Properties predicted by machine learning for known or invented materials (not first-principles results):

SrZnGa2S5 (P2_1, monoclinic), temperature: 300; ML-r²SCAN; mean lattice thermal conductivity with one isotope of each element at 300 K by the Boltzmann equation in r2SCAN 1.58 W/(m K)
Cu with Ge in solid solution (450 K); ML-r²SCAN; free energy of segregation to grain boundaries -0.40 eV
PrRu2Si2 (Fddd, orthorhombic), (111) facet; ML-r²SCAN; surface energy 1.58 J/m²
La2RuCuC (P4/mmm); ML-r²SCAN; plasma frequency 4.39 eV
LiLuF4 (Pbcn, orthorhombic); ML-HSE06; electronic permittivity 2.20
amorphous Al34Se32Ta17Y17 oxide; ML-r²SCAN (remark: a learned potential made the glass); formation energy -2.70 eV/atom
RbCuMnS2 (I-4m2, tetragonal); ML-r²SCAN; formation energy -1.03 eV per atom
CdIn4Sb4S (R3m, rhombohedral); ML-HSE06; predicted band gap 0.25 eV